Estimates, from a fitted model

Columns: ML-estimated lattice thermal conductivity [W m⁻¹ K⁻¹]; ML-estimated volume per atom [Å³]; ML-estimated melting temperature [K]
SrMg$_2$As$_2$ | 5.8, 25, 1800
YbCrTe3 | 1.50, 27, 1300
VInFe$_2$ | 11.5, 13.6, 1600
In$_{1.95}$Sb$_{0.05}$Se$_3$ | 1.14, 28, 1100
OsP3 | 26.5, 15.2, 1900
hexagonal Sr$_2$MnSb$_2$ (P6$_3$/mmc) | 1.51, 32, 1500
Na$_2$Zn$_3$Ag$_4$As$_4$ | 0.88, 20, 990
Eu$_4$Pt | 1.36, 38, 1100
orthorhombic HfTiP (Pnma) | 17.7, 16.3, 2400
Na$_2$O$_{0.9}$S$_{0.1}$ | 4.58, 15.5, 1300
LuSbAu | 2.71, 23, 1600
CuIn$_{0.77}$Al$_{0.23}$Te$_2$ | 3.64, 29, 1100
Mo0.67Te4Ti1.33 | 3.71, 26, 1400
RbScZnSe$_3$ | 1.68, 27, 1400
Nd$_{0.85}$Fe$_{3.97}$Os$_{0.03}$Sb$_{12}$ | 1.22, 22, 1200
Ge$_2$P$_2$S$_7$ | 2.74, 24, 750
Ba2LuSb2 | 1.46, 36, 1800
TmAuSe | 2.26, 23, 1700
ZrPdAs$_6$ | 2.83, 19.4, 1200
Bi$_6$Te$_5$As | 0.57, 32, 780
CdSiSb2 | 4.26, 29, 820
monoclinic Na$_2$MnSnS$_4$ (Pc) | 1.71, 25, 1100
Mn2Hf3Ge6 | 4.80, 16.3, 1500
cubic Ba$_{0.89}$Fe$_{3.4}$Sn$_{0.6}$Sb$_{12.02}$ (Im$\bar{3}$) | 1.57, 24, 1100